Learned estimates of DFT results for real and hypothetical materials (not calculations)

## Sr3Au2Nb9 intermetallic (Immm)
ML-r2SCAN results
formation energy per atom: 0.05 eV atom⁻¹

## beryllium hafnium oxide Be2HfO4 (I4_1/a), (110) surface plane
ML-r2SCAN+U results
ionization energy: 7.03 eV

## BeSnP2 (I-42d), Al on Be's site
ML-HSE06 results
remark: further charges may be stable
(+/0) charge transition level above the VBM: 1.61 eV

## CsScP2Se2S5 (C2)
ML-r2SCANh results
predicted E_g: 2.74 eV

## a-In2O3-Ga2O3-SnO2 (19.1 mol% Ga2O3 and 18.2 mol% SnO2, balance In2O3)
ML-r2SCAN results
remark: a learned potential made the glass
total dielectric constant (electronic + ionic): 15.3

## AgIn3Sb2Te2 (P-4m2), Co(i) defect
an ML model of the study of a defect (r2SCAN+rVV10, against HSE06's band edges) results
remark: further charges may be stable
E_form (mid-gap Fermi level, growth conditions favoring the defect): 1.91 eV

## Mg2AgAu3 (P4/mmm)
ML-r2SCAN results
plasma frequency ω_p: 7.96 eV

## Cr79P14Si7 amorphous alloy
ML-r2SCAN results
remark: a learned potential made the glass; the modulus is about 15% above a fully relaxed glass's
Young's modulus of elasticity: 144 GPa

## β-Ga1.75In0.25O3/β-In0.5Al0.5GaO3 heterojunction (substrate: β-Al1.25Ga0.75O3(001))
an ML model of a dielectric-dependent hybrid + spin-orbit coupling results
remark: this method failed a lab check
valence band discontinuity ΔE_v (positive if higher in β-In0.25Ga1.75O3): -0.26 eV

## YFeGeO5 (C2/c)
ML-r2SCAN results
formation energy per atom: -2.44 eV atom⁻¹

## AgHF2 (silver bifluoride) (Pa-3), (110) surface plane, from the bulk band edges
ML-HSE06 results
ionization energy: 7.93 eV

## TlSrO2 (Cmcm)
ML-r2SCAN+rVV10 results
bulk modulus B_0: 75 GPa

## tantalum aluminum boride Ta2AlB2 (P4/mbm)
ML-r2SCAN results
plasma frequency ω_p: 4.56 eV

## zirconium carbide contact on silicon(001)
ML-r2SCAN with HSE06 band edges results
remark: this method failed a lab check
Schottky barrier height for electrons: 0.34 eV

## Fe3Co5 (Cmmm), (041) surface
ML-r2SCAN results
surface energy σ: 2.81 J/m^2

## NbTcCl5F4 (P-1)
ML-r2SCAN+rVV10 results
hole effective mass: 12.7 m0

## palladium silver ruthenium phosphide PdAg2RuP4 (P-6m2)
ML-r2SCAN results
formation energy per atom: -0.19 eV atom⁻¹

## potassium niobate/BiAlO3 heterojunction (substrate: KTaO3(001))
an ML model of a dielectric-dependent hybrid + spin-orbit coupling results
remark: this method failed a lab check
valence band discontinuity ΔE_v (positive if higher in KNbO3): -0.42 eV

## CaMn2N2 (I4/mmm)
ML-HSE06 results
electronic contribution to the dielectric constant: 9.3

## amorphous Zn57Sn23Mg20 oxide
ML-r2SCAN+rVV10 results
remark: a learned potential made the glass
mass density: 5.51 g/cm3

## ordered MgI1.5Br0.5 (C2/m), Br(i) defect
ML-r2SCAN+rVV10 with HSE06 band edges results
remark: further charges may be stable
(+/0) charge transition level above the VBM: 1.51 eV

## CaGa2Se4 (calcium selenogallate) (P-3m1)
ML-r2SCAN+rVV10 results
hole effective mass: 1.50 m0

## strontium zinc oxide Sr2ZnO3 (C2/c), Eu(Sr) defect
ML-r2SCAN with HSE06 band edges results
remark: further charges may be stable
(+/0) charge transition level above the VBM: 2.64 eV

## thallium rhodium bromide Tl3Rh2Br9 (P6_3/mmc)
ML-r2SCAN+rVV10 results
remark: without LO-TO splitting
ω_max(Γ): 256 cm⁻¹